Estimated by a model fitted to DFT

When ThSe(100) grown on Pd(110) is calculated with ML-estimated r2SCAN+rVV10, the work of separation is 3.76 J/m². When Bi(0001) deposited on diamond-structured C(111) is calculated with ML-estimated r2SCAN+rVV10 (remark: this method failed its lab check), the work of separation is 0.39 J/m². We ran ML-estimated r2SCAN+rVV10 on Mo2C(010) grown on PbSb2O6(10-11) (remark: this method failed a lab check: work of separation) and found that its work of separation is 2.98 J/m². We ran ML-estimated r2SCAN+rVV10 on C2/m Nb2Se(100) on C2/m ZnV2O6(001) (remark: this method failed a lab check: work of separation) and found that its work of separation is 1.55 J/m². When FeNi3(100) grown on MgF2(100) is calculated with ML-estimated r2SCAN+rVV10 (remark: this method failed a lab check: work of separation), the work of separation is 0.5 J/m². We ran ML-estimated r2SCAN+rVV10 on I4/mmm WSi2(110) on Pm-3m PaIr3(111) and found that its work of separation is 4.1 J/m². We ran ML-estimated r2SCAN+rVV10 on LuRh2(100) grown on Bi2Ir2O7(100) and found that its work of separation is 4.54 J/m². When Sc(0001) deposited on TaC(110) is calculated with ML-estimated r2SCAN+rVV10 (remark: this method has passed no lab check, and failed one on pairs that react), the work of separation is 5.03 J/m². We ran ML-estimated r2SCAN+rVV10 on Fm-3m Co(111) on Pm-3m MgAu(110) and found that its work of separation is 2.75 J/m². When SnO2(100) grown on As2Te3(201) is calculated with ML-estimated r2SCAN+rVV10, the work of separation is 0.31 J/m². We ran ML-estimated r2SCAN+rVV10 on TiN(100) grown on Na3OCl(100) (remark: this method failed a lab check: work of separation) and found that its work of separation is 1.73 J/m². We ran ML-estimated r2SCAN+rVV10 on YB12(110) grown on ThTe(110) and found that its work of separation is 3.1 J/m².